Machine-learning estimates, not calculations

Cmcm ScSi(001) on I4/mmm NbGa3(001) | estimated r2SCAN+rVV10 | W_sep 2.48 J m⁻²
orthorhombic ZrGe(110)/cubic LaCd(110) stack | estimated r2SCAN+rVV10 | W_sep 2.19 J m⁻²
hexagonal AlB2(10-11)/cubic SmRh(111) stack | estimated r2SCAN+rVV10 | W_sep 3.36 J m⁻²
monoclinic Pt6Si5(001)/cubic Cs2PtCl6(111) stack | estimated r2SCAN+rVV10 (remark: this method failed a lab check: work of separation) | W_sep 0.7 J m⁻²
Pm-3m TbHg(111) on P63/mmc Ru(10-10) | estimated r2SCAN+rVV10 | W_sep 3.73 J m⁻²
rhombohedral Ba2BiSbO6(10-11)/trigonal MgAl2C2(0001) stack | estimated r2SCAN+rVV10 | W_sep 0.83 J m⁻²
Imm2 Cu2GeTe3(010) on F-43m GaSb(100) | estimated r2SCAN+rVV10 (remark: this method failed a lab check: work of separation) | W_sep 0.97 J m⁻²
cubic Pd16S7(110)/rhombohedral KSmS2(10-14) stack | estimated r2SCAN+rVV10 (remark: this method failed a lab check: work of separation) | W_sep 1.19 J m⁻²
cubic ScPtSb(110)/monoclinic Ga2Se3(010) stack | estimated r2SCAN+rVV10 | W_sep 1.15 J m⁻²
Fm-3m Co2MnSi(110) on Pm-3m PrHg(100) | estimated r2SCAN+rVV10 | W_sep 3.19 J m⁻²
rhombohedral PtCoO2(01-12)/tetragonal AlGaAs2(100) [zincblende (110)] stack | estimated r2SCAN+rVV10 (remark: this method failed a lab check: work of separation) | W_sep 1.35 J m⁻²
cubic Mo3Ge(100)/cubic ZrRu(110) stack | estimated r2SCAN+rVV10 | W_sep 3.82 J m⁻²